interface between Zr(0001) and B-terminated rhombohedral MoB2-structured MoB₂(0001) | ML-r2SCAN+rVV10 (remark: this method failed a lab check) | work of separation 5.72 J/m²
Pt(111) on ZrC(001) (rock salt structure) | ML-r2SCAN+rVV10 (remark: this method failed a lab check) | work of separation 3.45 J/m²
Pt3Sn(111) on BiOCl(001) (matlockite structure) | ML-r2SCAN+rVV10 (remark: this method failed a lab check) | work of separation 0.39 J/m²
interface between Tl(0001) and La-terminated X1 oxyorthosilicate-structured La₂SiO₅(010) | ML-r2SCAN+rVV10 (remark: this method failed a lab check) | work of separation 0.51 J/m²
interface between Sb(0001) and Al-terminated 211 MAX-structured Ta₂AlC(0001) | ML-r2SCAN+rVV10 (remark: this method failed a lab check) | work of separation 1.04 J/m²
interface between Pt(111) and zabuyelite-structured Li₂CO₃(001) | ML-r2SCAN+rVV10 (remark: this method failed a lab check) | work of separation 0.50 J/m²
interface between RuAl(110) and rock salt-structured HfN(001) | ML-r2SCAN+rVV10 (remark: this method failed a lab check) | work of separation 3.48 J/m²
Ca(001) on RuO2(110) (rutile structure) | ML-r2SCAN+rVV10 (remark: this method failed a lab check) | work of separation 3.78 J/m²
Cd(0001) on LaGaO3(120) (orthorhombic perovskite structure) | ML-r2SCAN+rVV10 (remark: this method failed a lab check) | work of separation 0.62 J/m²
Na(110) on Mg2SiO4(100) (olivine structure) | ML-r2SCAN+rVV10 (remark: this method failed a lab check) | work of separation 0.71 J/m²
interface between Cu(001) and ζ-Fe2N-structured Mo₂C(111) | ML-r2SCAN+rVV10 (remark: this method failed a lab check) | work of separation 3.22 J/m²
interface between Ir(111) and Zr-terminated 211 MAX-structured Zr₂SnC(0001) | ML-r2SCAN+rVV10 (remark: this method failed a lab check) | work of separation 5.80 J/m²